Properties predicted by machine learning for real and hypothetical materials:

Within ML-HSE06 + SOC, Zn0.8125Cd0.1875Se/MgS0.5Se0.5, strained to GaAs (110) (remark: this method failed a lab check) is found to have an electron barrier from the first layer into the second of 0.68 eV. Within ML-HSE06 hybrid DFT, Ho3Tm3Te2Se2 in C2/m (remark: 4f levels left out) is found to have an estimated band gap of 0.00 eV. Within ML-r2SCAN+rVV10, the (0001) face of diiron trioxide in R-3c is found to have an ionization potential of 5.20 eV. Within ML-r2SCAN meta-GGA, the (1-11) face of Rb4ZrCuF12 (rubidium zirconium copper fluoride) in P1 (from the bulk band edges) is found to have an ionization potential of 7.76 eV. Within ML-r2SCAN+rVV10, monolayer Bi2Te3 on ZrN(100) is found to have a unrelaxed work of separation of 1.15 J/m². Within ML-r2SCAN meta-GGA, the (110) surface of SPtBi in F-43m is found to have a work function of 4.49 eV. The (113) surface of AuPO4 in Pnma (from the bulk band edges) was studied in ML-HSE06 hybrid DFT, where its ionization potential equals 9.10 eV. The (101) face of magnesium silicon arsenide in I-42d (from the bulk band edges) was studied in ML-r2SCAN meta-GGA, where its ionization potential equals 4.72 eV. Within ML-r2SCAN+rVV10 with HSE06 band edges, Te_S in Zn2TeS in P-4m2 (growth conditions most conducive to defect formation) (remark: further charges may be stable) is found to have a formation energy with Fermi level in mid gap of -0.08 eV. Ni2MnAl2 intermetallic in P-3m1 was studied in ML-r2SCAN meta-GGA, where its plasma frequency equals 5.29 eV. a-InSiTe (atomic ratio In:Si:Te = 12:18:70) was studied in ML-r2SCAN+rVV10 (remark: a learned potential made the glass), where its density equals 4.99 g/cm³. Within ML-r2SCAN+rVV10 with HSE06 band edges, P6/mmm LaCu2(10-11) on R-3c Ga2O3(0001) (remark: this method failed a lab check) is found to have an electron barrier of 0.41 eV.